Surrogate-model predictions

* polar orthorhombic HfO2, Lu on Hf's site next to interstitial K: estimated HSE06 complex binding energy with E_F at the conduction band's bottom 0.13 eV